Task: estimate the ML-r²SCAN result for MgHf4N5 (Fm-3m).
Answer: shear modulus G 189 GPa

Task: estimate the ML-r2SCAN+rVV10 result for BiInS2 (P63/mmc).
Answer: shear modulus G 17 GPa

Q: What does ML-r²SCAN give for Sr2MgMoO6 (C2/m)?
A: The shear modulus G is 67 GPa.

Task: estimate the ML-r2SCAN+U result for Li2WBi2O6 (Fdd2).
Answer: shear modulus G 33 GPa